Calculated results with some random noise added

TiN, B(i), rock-salt by approximate r2SCAN → migration barrier (in all three dimensions) 1.02 eV
WSe2 (P63/mmc), Zn migration by the interstitial mechanism, bulk 2H, charge +2 by approximate r2SCAN → hopping barrier for long-range diffusion (within the (0 0 1) plane) 0.78 eV
β-Ga2O3, Ti interstitial carrying total charge +2 by approximate r2SCAN (remark: In r2SCAN a form with the displaced host atom further from the guest, or the host further rearranged, lies up to 0.2 eV below the lowest compact form; In r2SCAN, at the highest saddle, a mostly filled level lies 0.21 eV above the host's conduction edge, so with that method's gap the defect may not hold this charge there; The program warned of excitonic_instability at the lowest form or on the highest hop, so an electronic state may not be the lowest; At the highest saddle the closed shell isn't the lowest electronic state) → hopping barrier for long-range diffusion (along [0 0 1]) 1.39 eV
SiC, +1 state of mobile interstitial As, 4H, unpaired electrons: 2 by approximate r2SCAN (remark: If the spin changes on the way, to 0 unpaired electrons, the barrier in HSE06 could be as low as 3.06 eV) → migration barrier (within the (0 0 1) plane) 3.33 eV
AlAs (F-43m), interstitial H atom in the +1 charge state, zinc-blende by approximate r2SCAN → hopping barrier for long-range diffusion (in all three dimensions) 0.3 eV
ZrO2 (P21/c), C_O–V_O pair [0], monoclinic by approximate r2SCAN → kinetic barrier to long-range diffusion (along [0 1 0]) 2.73 eV
ZrSiO4, Ge_int [+4], zircon-type by approximate r2SCAN (remark: r2SCAN's barrier changed by +0.51 eV from the smaller supercell to the larger, so it may not be converged in the cell's size) → migration enthalpy (along [0 0 1]) 1.64 eV
Si2N2O, interstitial In, q = +1, orthorhombic by approximate r2SCAN → migration energy (along [0 0 1]) 0.42 eV
GaN, La_Ga–V_Ga complex [-3], wurtzite by approximate HSE06 → kinetic barrier to long-range diffusion (within the (0 0 1) plane) 2.89 eV
BAs (F-43m), In hopping via vacancies, zinc-blende, on B's site, paired with a vacancy of B, charge -3 by approximate r2SCAN (remark: The r2SCAN search in 216 sites also met a path whose top is at only about 3.4 eV) → migration barrier (in all three dimensions) 3.73 eV
GaAs (F-43m), Hf hopping via vacancies, zinc-blende, on Ga's site, paired with a vacancy of Ga, charge -2 by approximate HSE06 → kinetic barrier to long-range diffusion (in all three dimensions) 2.31 eV
CaF2, Li(i) carrying total charge +1, fluorite-type by approximate r2SCAN → long-range migration barrier (in all three dimensions) 1.56 eV
Ir (Fm-3m), vacancy-mediated Pt diffusion, fcc, on Ir's site, paired with a vacancy of Ir by approximate r2SCAN → migration enthalpy (in all three dimensions) 3.34 eV
W (Im-3m), B migration by the interstitial mechanism, bcc by approximate r2SCAN → rate-limiting migration barrier (in all three dimensions) 1.36 eV
hexagonal La2O3, In on the La site paired with a La vacancy carrying total charge -3 by approximate r2SCAN → rate-limiting migration barrier (within the (0 0 1) plane) 1.63 eV
SnO, Cl_O + V_O complex in charge state +3, tetragonal by approximate r2SCAN (remark: The lowest form's or the saddle's largest moves, in the smaller cell and then in HSE06, add up to over 0.8 Å, so HSE06's value is less sure) → long-range migration barrier (within the (0 0 1) plane) 0.72 eV
germanium, Hf(i), q = +2, unpaired electrons: 2 by approximate r2SCAN → migration energy (in all three dimensions) 1.57 eV
GaSb, interstitial Ar atom, q = 0, zinc-blende by approximate HSE06 → migration enthalpy (in all three dimensions) 1.26 eV
Y3Al5O12, -1 state of interstitial Cl, garnet by approximate r2SCAN (remark: In r2SCAN a form with the displaced host atom further from the guest, or the host further rearranged, lies up to 0.7 eV below the lowest compact form) → migration barrier (along [1 -1 1]) 0.98 eV
Y2O3, interstitial Si in the +4 charge state, bixbyite by approximate r2SCAN → migration barrier (in all three dimensions) 3.02 eV
tetragonal SrTiO3, substitutional C on the O sublattice diffusing with a O vacancy in charge state 0 by approximate r2SCAN → kinetic barrier to long-range diffusion (in all three dimensions) 2.35 eV
wurtzite ZnO, Ga_Zn–V_Zn pair carrying total charge -1 by approximate r2SCAN → migration barrier (within the (0 0 1) plane) 1.74 eV
Sc2O3 (Ia-3), vacancy-mediated nitrogen diffusion, bixbyite, on O's site, paired with a vacancy of O, charge -1 by approximate HSE06 → migration barrier (in all three dimensions) 3.16 eV
InP (F-43m), interstitial Ta atom, q = +4, zinc-blende, unpaired electrons: 1 by approximate r2SCAN → kinetic barrier to long-range diffusion (in all three dimensions) 2 eV